Within ML-r2SCAN, In10Ga5Sn2Ge4 in P2/m is found to have an unscreened plasma energy (minimum over polarisation directions) of 4.26 eV.
Y2GaS in Cmcm was studied in ML-r2SCAN, where its unscreened plasma energy (minimum over polarisation directions) equals 2.35 eV.
Au5PdBi in P4/mmm was studied in ML-r2SCAN, where its unscreened plasma energy (minimum over polarisation directions) equals 5.94 eV.
Pd6TaZn5 in Cmmm was studied in ML-r2SCAN, where its unscreened plasma energy (minimum over polarisation directions) equals 2.83 eV.
Ca3CuGe3 in C2/m was studied in ML-r2SCAN, where its unscreened plasma energy (minimum over polarisation directions) equals 1.61 eV.
Within ML-r2SCAN, Mg4Rh5Sn6 in R3m is found to have an unscreened plasma energy (minimum over polarisation directions) of 3.81 eV.
Zr5NbTeP5Pd4 in I4/m was studied in ML-r2SCAN, where its unscreened plasma energy (minimum over polarisation directions) equals 2.07 eV.
Within ML-r2SCAN, La2MgRh3 in P4/mmm is found to have an unscreened plasma energy (minimum over polarisation directions) of 3.64 eV.
CoPt6Cu2 in P-31m was studied in ML-r2SCAN, where its unscreened plasma energy (minimum over polarisation directions) equals 3.95 eV.
Within ML-r2SCAN, LaPd2Zn in Pmmn is found to have an unscreened plasma energy (minimum over polarisation directions) of 2.81 eV.
Within ML-r2SCAN, Ca6Cu5 in Immm is found to have an unscreened plasma energy (minimum over polarisation directions) of 3.57 eV.
Within ML-r2SCAN, Mn14Nb2ZnW14Au in I-4m2 is found to have an unscreened plasma energy (minimum over polarisation directions) of 1.46 eV.